Estimated by a model fitted to DFT

When the Hf–Hf complex (Hf_Ga–Hf_Ga) in wurtzite GaN (space group P6₃mc) is calculated with surrogate HSE06, the binding energy Eb ((Hf_Ga–Hf_Ga)•• from Hf_Ga• + Hf_Ga•, energy released on pairing) is -0.37 eV.
We ran ML-predicted HSE06 on the O–Cd complex (Oᵢ–Cd_Si) in α-quartz SiO₂ and found that its binding energy Eb ((Cd_Si–Oᵢ)′ from Cd_Si′ + Oᵢ×, energy released on pairing) is 1.83 eV.
When C on S's site next to interstitial F in zinc-blende ZnS (space group F-43m) is calculated with surrogate HSE06, the binding energy Eb (Fermi energy at the conduction band edge, energy released on pairing) is -0.82 eV.
We ran surrogate HSE06 on the La–Hf complex (La_Sn–Hf_Sn) in cassiterite (SnO₂) and found that its binding energy Eb ((Hf_Sn–La_Sn)× from Hf_Sn× + La_Sn×, energy released on pairing) is 0.39 eV.
When the N–Sn complex (Nᵢ–Sn_Si) in β-Si₃N₄ (space group P6₃/m) is calculated with surrogate HSE06, the binding energy Eb ((Sn_Si–Nᵢ)× from Sn_Si× + Nᵢ×, energy released on pairing) is 0.11 eV.
We ran ML-estimated HSE06 on the Nb–Be complex (Nb_Hf–Be_Hf) in baddeleyite-type HfO₂ and found that its binding energy Eb (neutral pair from neutral constituents, energy released on pairing) is 2.86 eV.
When the F–Ti complex (Fᵢ–Ti_Zn) in InGaZnO₄ (space group P2/m) (alloy with ordered site occupancy) is calculated with surrogate HSE06, the binding energy Eb (neutral pair from neutral constituents, energy released on pairing) is 3.03 eV.
We ran ML-estimated HSE06 on the F–vacancy complex (Fᵢ–V_Ga) in monoclinic Ga₂O₃ and found that its binding energy Eb (neutral pair from neutral constituents, energy released on pairing) is 2.17 eV.
We ran ML-predicted HSE06 on a substitutional vanadium impurity at the C site paired with a substitutional B impurity at the C site in 4H-SiC and found that its binding energy Eb ((B_C–vanadium_C)• from B_C× + vanadium_C•, energy released on pairing) is 0.94 eV.
We ran estimated HSE06 on Mo on Cd's site next to interstitial C in zinc-blende CdTe (space group F-43m) and found that its binding energy Eb (Fermi energy at mid-gap, energy released on pairing) is 0.56 eV.
We ran surrogate HSE06 on the O–Mg complex (O_Se–Mg_W) in 2H-WSe₂ and found that its binding energy Eb ((Mg_W–O_Se)′ from Mg_W′ + O_Se×, energy released on pairing) is 0.8 eV.
When the La–Ba complex (La_Zr–Ba_Zr) in monoclinic ZrO₂ is calculated with ML-estimated HSE06, the binding energy Eb (neutral pair from neutral constituents, energy released on pairing) is 0.63 eV.
We ran surrogate HSE06 on the Cl–In complex (Clᵢ–In_Si) in diamond cubic Si (space group Fd-3m) and found that its binding energy Eb ((In_Si–Clᵢ)× from In_Si′ + Clᵢ•, energy released on pairing) is 0.73 eV.
We ran ML-estimated HSE06 on the Mn–P complex (Mnᵢ–P_Ge) in zincblende Si₀.₅Ge₀.₅ (alloy with ordered site occupancy) and found that its binding energy Eb ((P_Ge–Mnᵢ)• from P_Ge• + Mnᵢ×, energy released on pairing) is 0.17 eV.
We ran estimated HSE06 on the P–Mn complex (P_Al–Mn_Al) in w-AlN and found that its binding energy Eb ((Mn_Al–P_Al)• from Mn_Al′ + P_Al••, energy released on pairing) is 1.31 eV.
We ran ML-HSE06 on Ga on P's site next to Sr on In's site in zinc-blende InP (space group F-43m) and found that its binding energy Eb ((Ga_P–Sr_In)′′ from Ga_P′ + Sr_In′, energy released on pairing) is -0.23 eV.